Estimates, from a fitted model

# ML-estimated enthalpy of formation [eV atom⁻¹]; ML-estimated room-temperature thermal conductivity [W m⁻¹ K⁻¹]; ML-estimated volume per atom [Å³]; ML-estimated shear modulus G [gigapascals]
I3N 0.35 1.1 36.8 5.3
Ag2Se2 -0.10 2.3 22.7 11.2
ScB6 -0.41 51 9.16 84
orthorhombic Co2Mn3S8 (No. 31) -0.70 2.7 17.06 38.6
Ag6Bi2Ir3O12 -0.69 1.5 14.17 27.9
dichromium carbide -0.16 10 9.58 136
ILi4N -0.80 1.7 16.09 25.3
Sn4O7 -1.93 41 12.32 89